Surrogate-model predictions for materials that may not exist (not first-principles results):

La2MgMnO6 in C2/m, No. 12; ML-HSE06 hybrid DFT; birefringence magnitude 0.052
BaLaMnN4 in P21/m, No. 11; ML-r2SCAN shifted to the HSE06 gap; index of refraction at 589 nm 2.87
Ba2YLi4O8 in Pm, No. 6; ML-r2SCAN meta-GGA; volume per atom 12.5 Å³ per atom
Ag2CaSeO6 in P-1; ML-r2SCAN+U; pressure coefficient of the band gap dE_g/dP 1 meV/GPa
Tb3Zr3FeAs2 in P-62m, No. 189; ML-r2SCAN meta-GGA (remark: 4f moments left out); normalized volume derivative of the magnetic moment, (V/M)(dM/dV) 1.42
Ba6Ta2O11 in P1, No. 1; ML-r2SCAN meta-GGA; highest polar longitudinal optical phonon frequency 714 cm-1
TiCd2Sn in P4/mmm, No. 123; ML-r2SCAN meta-GGA; incompressibility K 84 GPa
CaSc5In6 in Cmmm, No. 65; ML-r2SCAN meta-GGA; figure of merit ρ_0λ 21.9 ×10⁻¹⁶ Ω m²